Machine-learning estimates for real and hypothetical materials:

When Pb(111) on YTaO4(−111) (M′-fergusonite structure) is calculated with ML-r2SCAN+rVV10 with HSE06 band edges, the electron barrier height is 1.48 eV.

We ran ML-r2SCAN+rVV10 with HSE06 band edges on the CaTiO3 (100) (orthorhombic perovskite type)/Au (111) interface and found that its electron barrier height is 0.73 eV.

When the TeO2 (101) (paratellurite type)/Pb (111) interface is calculated with ML-r2SCAN+rVV10 with HSE06 band edges, the electron barrier height is 1.38 eV.

We ran ML-r2SCAN+rVV10 with HSE06 band edges on the TiO2 (001) (brookite structure)/NiAl (110) interface and found that its electron barrier height is 0.42 eV.

We ran ML-r2SCAN+rVV10 with HSE06 band edges on the ZrO2 (100) (polar orthorhombic hafnia structure)/Al (111) interface and found that its electron barrier height is 1.12 eV.

We ran ML-r2SCAN+rVV10 with HSE06 band edges on K(110) on YVO4(100) (zircon structure) and found that its electron barrier height is 0.07 eV.

We ran ML-r2SCAN+rVV10 with HSE06 band edges on the Sc2O3 (110) (bixbyite type)/Ga (010) interface and found that its electron barrier height is 2.06 eV.

We ran ML-r2SCAN+rVV10 with HSE06 band edges on the Si3N4 (10−10) (β-silicon nitride structure)/Pb (111) interface and found that its electron barrier height is 3.60 eV.

When the LaScO3 (010) (orthorhombic perovskite type)/TiAl (101) interface is calculated with ML-r2SCAN+rVV10 with HSE06 band edges, the electron barrier height is 2.10 eV.

We ran ML-r2SCAN+rVV10 with HSE06 band edges on the LiF (001) (rock salt type)/Hf (0001) interface and found that its electron barrier height is 4.86 eV.

When the Mg2SiO4 (100) (olivine type)/CoAl (110) interface is calculated with ML-r2SCAN+rVV10 with HSE06 band edges, the electron barrier height is 3.39 eV.

We ran ML-r2SCAN+rVV10 with HSE06 band edges on CuZn(110) on La2O3(0001) (A-type sesquioxide structure) and found that its electron barrier height is 2.38 eV.